Properties predicted by machine learning for possibly hypothetical materials:

Q: What does ML-HSE give for the (2-1-13) facet of rhombohedral sodium lithium cerium oxide (Na2Li6CeO6) (R-3) (from the bulk band edges)?
A: The ionization energy is 5.20 eV.

Q: What does ML-r²SCAN with HSE06's shift give for amorphous yttrium calcium oxide (Ca/(Y+Ca) = 0.4) (remark: a learned potential made the glass; this method failed a lab check)?
A: The predicted Tauc gap is 4.88 eV.

Q: What does ML-r²SCAN give for Gd4Lu4Hf3Pd3O24 (Pm)?
A: The electronic permittivity is 5.64.

Task: estimate the ML-HSE06+SOC result for an InxGa1−xAs (x = 0.3125)/GaP1−xSbx (x = 0.75) heterostructure on GaAs(001) (remark: this method failed a lab check).
Answer: electron barrier from the first layer into the second 0.50 eV

Task: estimate the ML-r²SCAN result for CoNi3Mn4 (Im-3m).
Answer: formation energy -0.27 eV per atom

Q: What does ML-r²SCAN+rVV10 with HSE06 band edges give for cubic zinc gallate (110) contacted by L12 HfIr3(111) (remark: this method failed a lab check)?
A: The electron barrier is 1.03 eV.

Q: What does ML-DD-r²SCANH with spin-orbit coupling give for rhombohedral SrHfSi6Te11 (R-3)?
A: The predicted band gap is 2.01 eV.

Q: What does ML-r²SCAN+rVV10 give for rhombohedral Ba8Pd3Zn intermetallic (R-3m)?
A: The bulk modulus is 12.4 GPa.

Q: What does ML-HSE give for cubic lithium barium phosphide (LiBa2P) (Fm-3m)?
A: The predicted band gap is 0.00 eV.

Q: What does ML-r²SCAN give for the a-HfO2/CuPb interface (remark: a learned potential made the glass)?
A: The unrelaxed work of separation is 0.20 J/m².

Q: What does ML-r²SCAN+rVV10 give for tetragonal gold indium selenide (AuIn5Se8) (P-42m)?
A: The hole mass is 1.12 m_e.

Task: estimate the ML-r²SCAN result for a Zr5Ge3 contact on aluminum nitride (000-1).
Answer: interface energy 2.20 J/m²